Surrogate-model predictions

compound, symmetry, system, theory, result
baddeleyite-type hafnia, -, Se-Y pair (Se_O–Y_Hf), ML-hybrid DFT (HSE06), binding energy (positive if they attract) (Se_O(+4) + Y_Hf(-1) → Se_O–Y_Hf(+3)) 1.25 eV
beta-gallium(III) oxide, -, Li-Sr pair (Li_Ga–Sr_Ga), surrogate hybrid DFT (HSE06), binding energy (positive if they attract) (Li_Ga(+1) + Sr_Ga(0) → Li_Ga–Sr_Ga(+1)) 1.88 eV
wurtzite gallium(III) nitride, "P6_3mc, #186", Hf-N pair (Hf_Ga–N_i), estimated hybrid DFT (HSE06), binding energy (positive if they attract) (Hf_Ga(+1) + N_i(+1) → Hf_Ga–N_i(+2)) -0.49 eV
cubic gallium(III) arsenide, -, N-K pair (N_As–K_i), ML-predicted hybrid DFT (HSE06), binding energy (positive if they attract) (N_As(0) + K_i(+1) + 2 e⁻ → N_As–K_i(-1)) 0.18 eV
diamond cubic Si, Fd-3m, Ag on Si's site next to Te on Si's site, ML-estimated hybrid DFT (HSE06), binding energy (positive if they attract) (between neutral defects) 2.28 eV
w-aluminum nitride, -, Ba-Mn pair (Ba_Al–Mn_Al), surrogate hybrid DFT (HSE06), binding energy (positive if they attract) (Ba_Al(-1) + Mn_Al(-1) → Ba_Al–Mn_Al(-2)) -0.42 eV
IGZO, "P2/m, #10", "vacancy-O pair (V_Zn–O_i), an ordered alloy", surrogate hybrid DFT (HSE06), binding energy (positive if they attract) (Fermi level at the conduction band's bottom) 0.32 eV
CuAu-I ordered InGaAs2, "P-4m2, #115", "Ge-vacancy pair (Ge_Ga–V_As), an ordered alloy", surrogate hybrid DFT (HSE06), binding energy (positive if they attract) (Ge_Ga(+1) + v_As(+1) + 2 e⁻ → Ge_Ga–v_As(0)) 0.22 eV